Task: estimate the ML-HSE06 result for a-AlLaON (39.9 at.% Al, 2.5 at.% La, 45.5 at.% O and 12.1 at.% N) (remark: a learned potential made the glass).
Answer: predicted electronic gap counting tail states 4.16 eV

Task: estimate the ML-HSE06 result for amorphous silicon yttrium magnesium oxide (Si0.46Y0.33Mg0.21O1.625) (remark: a learned potential made the glass).
Answer: predicted electronic gap counting tail states 5.60 eV

Q: What does ML-r2SCAN give for amorphous Mg49Al34Ta10Si7 oxide (remark: a learned potential made the glass)?
A: The predicted electronic gap counting tail states is 4.01 eV.

Q: What does ML-r2SCAN give for amorphous Si87Sr13 oxide (remark: a learned potential made the glass)?
A: The predicted electronic gap counting tail states is 4.43 eV.

Q: What does ML-r2SCAN give for amorphous silicon scandium yttrium oxide (Si0.45Sc0.35Y0.2O1.725) (remark: a learned potential made the glass)?
A: The predicted electronic gap counting tail states is 4.42 eV.

Q: What does ML-r2SCAN give for a-SiTaON (25.9 at.% Si, 10.1 at.% Ta, 38.4 at.% O and 25.6 at.% N) (remark: a learned potential made the glass)?
A: The predicted electronic gap counting tail states is 2.34 eV.

Task: estimate the ML-r2SCAN+D3 result for a-Se-Ge-Sb-Te (29 at.% Ge, 19 at.% Sb and 9 at.% Te, balance Se) (remark: a learned potential made the glass).
Answer: predicted band gap excluding tail states 1.29 eV

Task: estimate the ML-r2SCAN+D3 result for amorphous Ge8Sb13S79 (remark: a learned potential made the glass).
Answer: predicted band gap excluding tail states 1.87 eV

Q: What does ML-HSE06 give for amorphous Sm62Si36Mg2 oxide (remark: a learned potential made the glass)?
A: The predicted electronic gap counting tail states is 5.39 eV.

Q: What does ML-r2SCAN+D3 give for a-Se-S-As (41 at.% S and 14 at.% As, balance Se) (remark: a learned potential made the glass)?
A: The predicted band gap excluding tail states is 1.86 eV.

Task: estimate the ML-r2SCAN result for a-Si-Al-O (cation ratio Si:Al = 84:16) (remark: a learned potential made the glass).
Answer: predicted electronic gap counting tail states 5.05 eV

Task: estimate the ML-r2SCAN+D3 result for a-Ge7As3 (remark: a learned potential made the glass).
Answer: predicted band gap excluding tail states 1.29 eV

Task: estimate the ML-HSE06 result for a-Se-Te-Ge (28 at.% Te and 13 at.% Ge, balance Se) (remark: a learned potential made the glass).
Answer: predicted band gap excluding tail states 1.78 eV

Task: estimate the ML-HSE06 result for amorphous Si65Al29Sr6 oxide (remark: a learned potential made the glass).
Answer: predicted electronic gap counting tail states 5.75 eV

Q: What does ML-r2SCAN give for a-SiScTiTaON (25.1 at.% Si, 8 at.% Sc, 2.3 at.% Ti, 2.7 at.% Ta, 39 at.% O and 22.9 at.% N) (remark: a learned potential made the glass)?
A: The predicted electronic gap counting tail states is 2.42 eV.

Task: estimate the ML-HSE06 result for a-SiTaSrON (26.1 at.% Si, 6.3 at.% Ta, 2.8 at.% Sr, 52.4 at.% O and 12.3 at.% N) (remark: a learned potential made the glass).
Answer: predicted electronic gap counting tail states 3.80 eV